{"formula": "I-42m NiSi3P4(102) on Fd-3m Ca2Ta2O7(110)", "xc": "ML-r²SCAN+rVV10 with HSE06 band edges", "band offset VBM(NiSi3P4) − VBM(Ca2Ta2O7) [eV]": 2.19}
{"formula": "ZrAl3/AlGaAs2(110) interface", "xc": "ML-r²SCAN with HSE06 band edges", "remark": "this method failed a lab check", "Φ_Bn [eV]": 0.77}